- orthorhombic Cu₂Ni₂La₃Si₄ (Immm): ML-r²SCAN second-order elastic constant C44 55 GPa
- tetragonal Fe₂RbAs₂ (I4/mmm): ML-r²SCAN second-order elastic constant C44 20 GPa